According to ML-r2SCAN, amorphous Si46La26Co17Zr11 oxide (remark: a learned potential made the glass) has a static dielectric constant of 12.
At the ML-r²SCAN+rVV10 level, bilayer SnTe (remark: this method failed a lab check) shows a work of separation of 0.39 J/m².
According to ML-r²SCAN+rVV10 with HSE06 band edges, the CaPdF₆ (11-20)/SrF₂ (111) heterointerface, coincidence cell 2 has a valence offset (film less substrate) of -0.6 eV.
At the ML-r²SCAN+rVV10 level, C₄H₁₂F₂Ga₂N₂O₈P₂ (P-1) shows a formation energy of -1.2 eV per atom.
At the ML-r2SCAN level, Ca₃P₆O₆N₈ (P-3) shows a static dielectric constant of 15.
At the ML-r2SCAN level, the SnMgSiO₅(0 1 1) surface (Pnnm) shows an ionization potential of 7.2 eV.
At the ML-r²SCAN+rVV10 level, C₈H₁₂N₂O₆ (P2₁) shows a hole mass of 10 m_e.
At the ML-r2SCAN level, a film of Sc₃Zr on a-Al₂O₃ (remark: a learned potential made the glass; this method failed a lab check) shows an effective work function of 3.5 eV.
According to ML-RPBE, the (0 0 1) facet of samarium(III) telluride (Sm₂Te₃) (Fddd) has an adsorption energy of COOH by RPBE of 0.1 eV.
According to ML-r2SCAN, the Al–Co antisite pair in Al₃Co₂₀Si₆ (Fm-3m) (charge: 0) has an energy to exchange two nearby atoms of 0.0 eV.
According to ML-r2SCAN, the neutral N vacancy (V_N) in Nb₁₁Zr₃N (P4/mmm) (N-rich chemical potentials) has a formation energy of 3.6 eV.
According to ML-r²SCAN with HSE06 band edges, InAs (100) with a Gd₃Si₅ overlayer (remark: this method failed a lab check; 4f levels left out) has an electron barrier of -0.6 eV.
At the ML-r²SCAN+rVV10 with HSE06 band edges level, R-3m Bi2Te3(0001) on Pm-3m BaZrO3(100) shows a valence offset (film less substrate) of 1.0 eV.
At the ML-r2SCAN level, the (001) surface of Ni2Si2SbP3 (C2) shows a surface energy of 0.9 J/m².
According to ML-r2SCAN, Ta₂Hf₄RbN₉ (Cmmm) has an estimated band gap of 1.6 eV.
At the ML-r²SCAN+rVV10 level, a neutral Rb vacancy in RbSbS2 (P-1) (Rb-rich) shows a formation energy of 3.9 eV.
According to ML-r²SCAN+rVV10, SnAl₃HSe₂ (P31m) has a mean lattice thermal conductivity with one isotope of each element at 300 K by the Boltzmann equation in r2SCAN of 13 W/(m K).
At the ML-HSE06 level, CuBa₂O₂Br (R-3m) shows an electronic permittivity of 3.3.
At the ML-r²SCAN+U level, Ni₁₆TiGe₃O₂₄ (Pmma) (T = 300 K) shows an isotopically pure lattice thermal conductivity of 21 W/(m K).
At the ML-r2SCAN level, the V₆Pu₃CaSe₈S₂(2 1 -1) surface (P1) shows a surface energy of 0.7 J/m².
According to ML-r2SCAN, GeRe₂O₆ (Pbcn) (remark: without LO-TO splitting) has a highest zone-center phonon frequency of 832 cm⁻¹.
At the ML-r²SCAN+U level, MnHgCu₃SbO₆ (C2) shows an estimated band gap of 0.4 eV.
At the ML-r²SCAN+rVV10 with HSE06 band edges level, Al₃Sc (111) on a rutile-type SnO₂ (100) substrate shows an electron barrier of -0.6 eV.
At the ML-r2SCAN level, NH4InI3 (Pmm2) shows a resistivity at 300 K of 41 μΩ cm.
At the ML-r²SCANh level, Li₂SbMo₂AsO₁₂ (Pna2₁) shows an estimated band gap of 3.8 eV.
According to ML-r²SCAN+rVV10, Al₀.₆Zr₀.₂₉Si₀.₁₁O₁.₇ glass (remark: a learned potential made the glass) has a density of 3.8 g/cm³.
At the ML-r2SCAN level, the AgRuSr₂N(2 0 -1) surface (Cm) shows a work function of 2.7 eV.
At the ML-r²SCAN+rVV10 level, CsAgMgS2 (Cmme) (remark: without LO-TO splitting) shows a highest zone-center phonon frequency of 385 cm⁻¹.
At the ML-r2SCAN level, PuSc₂CsTe₂ (P4mm) shows a shear modulus of 19 GPa.
According to ML-r²SCAN+rVV10, Na2ZnSiSe3S (Cm) has an estimated band gap of 2.5 eV.
At the ML-HSE06 level, the O self-interstitial (Oᵢ) in MgCd₃O₄ (P-43m) (remark: further charges may be stable) shows a transition level above valence band (+1/0) of 0.9 eV.
At the ML-r2SCAN level, Ra2H2Te (I4/mmm) (at 300 K) shows an isotopically pure lattice thermal conductivity of 2.7 W/(m K).